Output of a DFT surrogate for possibly hypothetical materials (not simulated directly)

formula	symmetry	case	theory	formation energy [eV]
monocalcium dialuminate (CaAl4O7)	Pmn21	neutral oxygen-site vacancy (V_O), O-rich	ML-DFT (r2SCAN)	6.06
SePt9Cu2	P4/mmm	neutral selenium-site vacancy (V_Se), Se-rich	ML-DFT (r2SCAN)	0.68